At the ML-r2SCAN+U level, Zn(ClO3)2 [Pa-3] shows a second-order elastic constant C11 of 58 GPa.
According to ML-r2SCAN+rVV10, InTeF [#11] has a second-order elastic constant C11 of 45 GPa.
According to ML-r2SCAN, Sr2ZnSnO5 [Cmc21] has a second-order elastic constant C11 of 228 GPa.
At the ML-r2SCAN level, CaGa4O7 (calcium gallium oxide) [#12] shows a second-order elastic constant C11 of 163 GPa.
According to ML-r2SCAN, Mn2TlAs2 (manganese thallium arsenide) [#139] has a second-order elastic constant C11 of 73 GPa.
According to ML-r2SCAN, ScPt2B (scandium platinum boride) [#63] has a second-order elastic constant C11 of 300 GPa.
According to ML-r2SCAN+rVV10, Na4PbSe3 (sodium lead selenide) [#140] has a second-order elastic constant C11 of 57 GPa.
At the ML-r2SCAN+rVV10 level, Na9Li3Te16As4 [#20] shows a second-order elastic constant C11 of 36 GPa.
At the ML-r2SCAN level, MgZnSi (magnesium zinc silicide) [#62] shows a second-order elastic constant C11 of 125 GPa.
According to ML-r2SCAN, the Mg-Rh-Sn compound MgRh2Sn [#225] has a second-order elastic constant C11 of 232 GPa.
According to ML-r2SCAN, RuRh3Al4 [Pmm2] has a second-order elastic constant C11 of 379 GPa.
According to ML-r2SCAN, Ti12Zn4Fe2N15 [I4/m] has a second-order elastic constant C11 of 475 GPa.
According to ML-r2SCAN, Cu4O(AsO4)2 [#62] has a second-order elastic constant C11 of 149 GPa.
According to ML-r2SCAN+U, Bi2CuGeO6 [#7] has a second-order elastic constant C11 of 166 GPa.
At the ML-r2SCAN+rVV10 level, Mg3(C4O4)2(OH)2 [C2/m] shows a second-order elastic constant C11 of 115 GPa.
According to ML-r2SCAN+U, CdMnGa2O6 (cadmium manganese gallium oxide) [#146] has a second-order elastic constant C11 of 341 GPa.
According to ML-r2SCAN, Pd5Sb9 [P4/n] has a second-order elastic constant C11 of 139 GPa.
According to ML-r2SCAN+rVV10, Sr2TeS [R-3m] has a second-order elastic constant C11 of 78 GPa.
According to ML-r2SCAN, KCoC4O4 [#15] has a second-order elastic constant C11 of 21 GPa.
At the ML-r2SCAN level, CaMgNb5Fe4Si7 [#25] shows a second-order elastic constant C11 of 278 GPa.
At the ML-r2SCAN level, Cs2AmGe5F17 [#74] shows a second-order elastic constant C11 of 43 GPa.
At the ML-r2SCAN level, La4TaCu4Ni5Ir [#10] shows a second-order elastic constant C11 of 151 GPa.
At the ML-r2SCAN level, Y8NaSe7 (yttrium sodium selenide) [#225] shows a second-order elastic constant C11 of 155 GPa.
According to ML-r2SCAN, RuRhGa2 [Fm-3m] has a second-order elastic constant C11 of 367 GPa.
According to ML-r2SCAN+rVV10, CsLiPbS2 (cesium lithium lead sulfide) [#12] has a second-order elastic constant C11 of 33 GPa.
According to ML-r2SCAN+rVV10, VAg4MoSe8 (vanadium silver molybdenum selenide) [#111] has a second-order elastic constant C11 of 40 GPa.
According to ML-r2SCAN+U, Pb2FeTiO6 (lead iron titanium oxide) [#15] has a second-order elastic constant C11 of 220 GPa.
At the ML-r2SCAN level, Cs5Se16S24 [#191] shows a second-order elastic constant C11 of 22 GPa.
At the ML-r2SCAN level, SrVSn [P4/nmm] shows a second-order elastic constant C11 of 84 GPa.
At the ML-r2SCAN+U level, Ra3Si2VO8 [P-3m1] shows a second-order elastic constant C11 of 170 GPa.
According to ML-r2SCAN, Ta2Zn4SiAl3 [#115] has a second-order elastic constant C11 of 237 GPa.
At the ML-r2SCAN level, the La-Mg-Ga compound La2Mg6Ga3 [#189] shows a second-order elastic constant C11 of 79 GPa.